Estimates from a network trained on simulations for known or invented materials (not first-principles results)

Task: estimate the ML-HSE06 result for Na2Mg3Se4 in #69.
Answer: predicted band gap 3.2 eV

Q: What does ML-G0W0 with spin-orbit coupling give for K3SbTe4 in I4cm?
A: The predicted band gap is 1.6 eV.

Task: estimate the ML-HSE06 result for Ca8In3H16Rh in #1.
Answer: predicted band gap 1.7 eV

Q: What does ML-HSE06 give for AgFeO(SeO3) in #14?
A: The predicted band gap is 3.0 eV.

Q: What does ML-DD-RSH-CAM with spin-orbit coupling give for GdBiFe2O6 in #31?
A: The predicted band gap is 3.4 eV.

Q: What does ML-HSE06 give for LiIn3GaP3TeO in #44?
A: The predicted band gap is 1.2 eV.

Task: estimate the ML-G0W0 with spin-orbit coupling result for LaMg5AlTe8 in #174.
Answer: predicted band gap 2.4 eV

Task: estimate the ML-HSE06 result for AgMg3Ti4(HAsO4)4(AsO4)4·8H2O in #1.
Answer: predicted band gap 2.2 eV

Q: What does ML-G0W0 with spin-orbit coupling give for CdGeSbP in #9?
A: The predicted band gap is 0.7 eV.

Task: estimate the ML-HSE06 result for CoPb4S3O in #194.
Answer: predicted band gap 1.0 eV

Task: estimate the ML-HSE06 result for Ta2MoN5 in P-31m.
Answer: predicted band gap 0.0 eV

Q: What does ML-HSE06 give for La9InGe3S21 in #146?
A: The predicted band gap is 2.9 eV.

Q: What does ML-HSE06 give for In2Ga2GeSiP4 in #44?
A: The predicted band gap is 1.8 eV.

Q: What does ML-HSE06+D3 give for Ca2GeP2 in #2?
A: The predicted band gap is 0.7 eV.

Q: What does ML-G0W0 with spin-orbit coupling give for MgBe2Si2O7 in #2?
A: The predicted band gap is 9.1 eV.

Task: estimate the ML-HSE06 result for Y(TeO3)Cl in #62.
Answer: predicted band gap 5.4 eV

Task: estimate the ML-HSE06 result for NaGdAs2O7 in C2.
Answer: predicted band gap 5.7 eV

Task: estimate the ML-HSE06 result for MgBON in #29.
Answer: predicted band gap 5.6 eV

Q: What does ML-HSE06 give for tristrontium aluminate (Sr3Al2O6) in #14?
A: The predicted band gap is 5.1 eV.

Task: estimate the ML-HSE06 result for TiTaSe4 in #10.
Answer: predicted band gap 0.0 eV

Q: What does ML-HSE06 give for CdMgI4 in P4332?
A: The predicted band gap is 3.5 eV.

Task: estimate the ML-HSEsol result for La6Au2S in #14.
Answer: predicted band gap 0.0 eV

Task: estimate the ML-HSE06 result for CdLaScZrO6 in #7.
Answer: predicted band gap 5.4 eV

Task: estimate the ML-HSE06 result for K3Al4AgHg2Te10 in P-1.
Answer: predicted band gap 2.1 eV

Task: estimate the ML-DD-r²SCANH with spin-orbit coupling result for NaTlGa2Te3 in #12.
Answer: predicted band gap 1.3 eV

Q: What does ML-HSE06 give for Ca2MnHfO6 in #5?
A: The predicted band gap is 3.5 eV.

Task: estimate the ML-HSE06 result for Li3CuO2F2 in #65.
Answer: predicted band gap 2.8 eV

Task: estimate the ML-HSE06 result for Au(HF2)F4 in #5.
Answer: predicted band gap 3.6 eV

Task: estimate the ML-HSE06 result for BaNi(SeO3)2 in C2/c.
Answer: predicted band gap 4.6 eV

Task: estimate the ML-HSE06 result for MnGe4Te5 in #79.
Answer: predicted band gap 0.8 eV

Task: estimate the ML-HSE06+D3 result for AlSc31N32 in #44.
Answer: predicted band gap 1.1 eV

Q: What does ML-G0W0 with spin-orbit coupling give for Ba3RaHg4O8 in #9?
A: The predicted band gap is 3.9 eV.